compound	symmetry	case	method	IP [eV]
Ag<sub>2</sub>PbCaS<sub>4</sub>(001) surface	P-42m	-	ML-r²SCAN	5.7
Zn<sub>3</sub>SeS<sub>2</sub>(110) surface	Cmc2<sub>1</sub>	-	ML-r2SCAN+rVV10	6.3
Mg<sub>3</sub>Be<sub>10</sub>N<sub>8</sub>(0001) surface	P-3m1	-	ML-r²SCAN	2.9
CaMnB<sub>2</sub>O<sub>5</sub>(11-3) surface	P2<sub>1</sub>/c	-	ML-r²SCAN	4.4
AlBa2Bi2H2Li	P-4m2	(112) face	ML-r²SCAN	3.8
Sr<sub>2</sub>In(HF<sub>2</sub>)S<sub>2</sub>(010) surface	C222<sub>1</sub>	-	ML-r2SCAN+rVV10	5.7
PBrCl<sub>4</sub>(100) surface	P4/nmm	-	ML-r2SCAN+rVV10	6.9
Li5AlHF7	Pc	(100) surface	ML-r²SCAN	6.4
Gd<sub>2</sub>Sn<sub>2</sub>O<sub>7</sub>(210) surface	Fd-3m	-	ML-r²SCAN	5.3
Ba2SrMg4Be2N6	C2/m	(110) surface	ML-r²SCAN	2.3
C<sub>12</sub>H<sub>19</sub>NOZn(011) surface	P-1	-	ML-r2SCAN+rVV10	4.8
GaSb<sub>24</sub>As<sub>7</sub>S<sub>48</sub>(131) surface	Cm	-	ML-r2SCAN+rVV10	5.6